These calculated values have been blurred a little, so none is exact

According to approximate HSE06, substitutional tin complexed with substitutional nitrogen (Sn_C–N_C) in C (carbon) (Fd3̄m, No. 227) has a pair binding energy for (N_C-Sn_C) (q = -1) from N_C (q = -1) + Sn_C (q = 0) (isolated defects minus complex) of 1.6 eV.
According to approximate HSE06, substitutional gallium on the hafnium site complexed with substitutional aluminum on the zirconium site (Ga_Hf–Al_Zr) in ordered Hf₀.₅Zr₀.₅O₂ (Pc, No. 7) (atomically ordered alloy) (remark: the host may rearrange around Al_Zr–Ga_Hf(+1); the host may rearrange around Al_Zr–Ga_Hf(0)) has an ε(0/+1) − Ev of 0.92 eV.
At the approximate HSE06 level, a silicon-on-carbon antisite defect complexed with substitutional phosphorus on the carbon site (Si_C–P_C) in 4H-silicon carbide (P6₃mc, No. 186) shows a pair binding energy for (P_C-Si_C) (q = +1) from P_C (q = +1) + Si_C (q = 0) (isolated defects minus complex) of -0.13 eV.
At the approximate HSE06 level, a vacant oxygen site complexed with substitutional silicon on the zirconium site (Va_O–Si_Zr) in m-zirconium oxide shows a pair binding energy for (Si_Zr-Va_O) (q = 0) from Si_Zr (q = 0) + Va_O (q = 0) (isolated defects minus complex) of 0.56 eV.